These calculated values have been blurred a little, so none is exact.

When a Hf–N defect pair (Hf_Al–N_O) in alpha-alumina (R-3c) is treated with approximate HSE06 hybrid DFT, the association energy (Hf_Al⁰ + N_O⁻ -> (Hf_Al-N_O)⁻, positive means attraction) is 0.04 eV.
Approximate r2SCAN meta-GGA association energy (Mg_Ga⁻ + N_O⁴⁺ -> (Mg_Ga-N_O)³⁺, positive means attraction) for a Mg–N defect pair (Mg_Ga–N_O) in monoclinic gallium oxide: 1.61 eV.
The entry for In on Hf's site next to Sn on Hf's site in monoclinic HfO2 (P21/c) (remark: the host may rearrange around In_Hf–Sn_Hf(+1); the host may rearrange around In_Hf(+1)) records the approximate PBE0 association energy (In_Hf⁺ + Sn_Hf⁰ -> (In_Hf-Sn_Hf)⁺, positive means attraction) as -0.1 eV.
Within the approximate HSE06 hybrid DFT approximation, the association energy (Be_Al⁻ + Si_Al⁺ -> (Be_Al-Si_Al)⁰, positive means attraction) for Be on Al's site next to Si on Al's site in wurtzite AlN (P63mc) takes the value 1.04 eV.
Based on approximate PBE0, the association energy (W_In³⁺ + Vac_Ga³⁻ -> (W_In-Vac_Ga)⁰, positive means attraction) for W on In's site next to a vacancy of Ga in InGaZnO4 (P2/m, an ordered alloy) (remark: W_In–v_Ga(0) can rearrange into a lower defect; W_In–v_Ga can rearrange into a lower defect; W_In(+3) may not be converged; v_Ga can rearrange into a lower defect) is estimated at about 2.9 eV.
Density functional theory with approximate HSE06 hybrid DFT puts the association energy (In_Hf⁻ + S_O⁰ -> (In_Hf-S_O)⁻, positive means attraction) for In on Hf's site next to S on O's site in monoclinic HfO2 (P21/c) (remark: a level of In_Hf–S_O may be missing) at about 0.77 eV.
Property: association energy (Hf_Si⁰ + Li_i⁺ -> (Hf_Si-Li_i)⁺, positive means attraction); system: a Hf–Li defect pair (Hf_Si–Li_i) in alpha-quartz silica (P3_221); approximate PBE0 value: -0.2 eV.
In the case of a Zn–vacancy defect pair (Zn_Al–Vac_Al) in sapphire (alumina) (remark: Zn_Al–v_Al(+2) can rearrange into a lower defect; Zn_Al–v_Al can rearrange into a lower defect; v_Al(+2) can rearrange into a lower defect; the host may rearrange around v_Al(+2); v_Al can rearrange into a lower defect), the association energy (Zn_Al⁰ + Vac_Al²⁺ -> (Zn_Al-Vac_Al)²⁺, positive means attraction) from approximate PBE0 is 0.4 eV.
